Surrogate-model predictions for possibly hypothetical materials (not simulated directly).

[ML-r²SCAN+rVV10] amorphous Si–Sr–O (32 at.% Si, 2 at.% Sr and 66 at.% O) (remark: a learned potential made the glass): E-modulus = 67 GPa
[ML-r²SCAN+rVV10] amorphous Te–Nb–Ti–Ta–O (11.4 at.% Te, 10.2 at.% Nb, 4.9 at.% Ti, 4.3 at.% Ta and 69.1 at.% O) (remark: a learned potential made the glass): E-modulus = 68 GPa
[ML-DFT (r2SCAN)] amorphous TaAuW (atomic ratio Ta:Au:W = 59:28:13) (remark: a learned potential made the glass; the modulus is about 15% above a fully relaxed glass's): E-modulus = 137 GPa
[ML-r²SCAN+rVV10] amorphous GeSbTe (atomic ratio Ge:Sb:Te = 22:11:67) (remark: a learned potential made the glass): E-modulus = 21.4 GPa